About these data: all values are estimated by a machine-learned model of the named method and are neither calculated nor measured. Some random noise has been added.

If ML-predicted r2SCAN is used for rock salt-type HfN(110) covered first with 6.2e14 atoms/cm² of S and then with Au(111) (remark: not checked against measurements), the resulting interfacial work of separation is 0.3 J/m².
What does ML-predicted r2SCAN+rVV10 give for the relaxed film-substrate work of separation of Cd(0001)/HfC(001) (rock salt structure) with H at a dose of 1.2e15 cm^-2 between film and substrate (remark: this method has passed no lab check, and failed one on pairs that react)? 0.83 J/m².
In the ML-predicted r2SCAN description of the Pd(111)/La2O3(0001) (A-type sesquioxide structure) interface after the addition of F at 0.44 monolayer coverage (remark: not checked against measurements), the work of adhesion (energy per area to part the interface into relaxed surfaces, leaving the impurity where the energy is lower) is 1.9 J/m2.
Within the ML-predicted r2SCAN+rVV10 approximation, the interfacial work of separation for Ni(111) on RuO2(110) (rutile structure) with 5.1e14 S atoms per square centimetre where the two meet (remark: this method has passed no lab check, and failed one on pairs that react) takes the value about 1.9 J/m².
The ML-predicted r2SCAN+rVV10 number for the interfacial work of separation (both surfaces relaxed, impurity retained by the one that binds it more strongly) of Cu(111) on ZrO2-ended BaZrO3(001) (cubic perovskite structure) with P at a dose of 9.5e14 cm^-2 trapped beneath the film (remark: this method failed a lab check: a work of adhesion's change between two substrates) is 0.6 J/m2.
Applied to a film of Rh(001) on ZnGa2O4(001) (spinel structure) with N at an areal density of 2.9 nm^-2 at the interface (remark: this method failed a lab check: a work of adhesion's change between two substrates), ML-predicted r2SCAN+rVV10 gives the relaxed separation energy per unit area as 1.3 J/m2.
ML-predicted r2SCAN+rVV10 | the Zn(0001)-on-β-NaFeO2-type LiGaO2(100) interface carrying H at 10.6 atoms per nm² (remark: this method failed a lab check: a work of adhesion's change between two substrates) | relaxed separation energy per unit area | 0.44 J/m²
ML-predicted r2SCAN+rVV10 puts the work of separation for the Co(0001)/TiC(110) (rock salt structure) stack with B impurities at 6.6e14 cm⁻² between the layers (remark: this method has passed no lab check, and failed one on pairs that react) at 4.2 J/m².
The ML-predicted r2SCAN data give the interfacial work of separation (both surfaces relaxed, impurity retained by the one that binds it more strongly) for RuO2(101) (rutile structure) covered first with B impurities at 1.3e15 cm⁻² and then with Ag(111) (remark: not checked against measurements) as about 0.8 J/m2.
The ML-predicted r2SCAN+rVV10 number for the relaxed work of adhesion of the Pd(111)/OsO2(110) (rutile structure) interface after the addition of 3.3e14 atoms/cm² of B (remark: this method has passed no lab check, and failed one on pairs that react) is 2.48 J/m2.
